Predictions of a model fitted to DFT for materials that may not exist

ML-HSE06 run on WSn3Ti16O40 (P1) finished: estimated band gap = 1.05 eV
ML-r²SCAN+rVV10 run on P63/mmc MnBi(10-10) on P21/c LaTaO4(100) (remark: this method failed a lab check) finished: work of separation = 0.51 J/m²
ML-r2SCAN run on Tl2MoSe4 (P21/c), neutral Se vacancy, Se-rich finished: formation energy = 1.76 eV
ML-r2SCAN run on amorphous Si72Mg28 oxynitride with 37% N (remark: a learned potential made the glass) finished: static dielectric constant = 7.5
ML-r2SCAN run on In2GeSe (P1), neutral Se vacancy (V_Se), Se-rich chemical potentials finished: formation energy = 2.60 eV
ML-r²SCAN with HSE06's shift run on Al–Si–B–O glass (26.8 at.% Al, 8.8 at.% Si, 2.7 at.% B and 61.8 at.% O) (remark: a learned potential made the glass; this method failed a lab check) finished: estimated Tauc gap = 6.00 eV
ML-r2SCAN run on amorphous Y42Zr29Fe29 oxide (remark: a learned potential made the glass) finished: static dielectric constant = 19.8
ML-r²SCAN+rVV10 run on film of Pnma Ru2Si(010) on F-43m BP(110) (remark: this method failed a lab check) finished: work of separation = 3.30 J/m²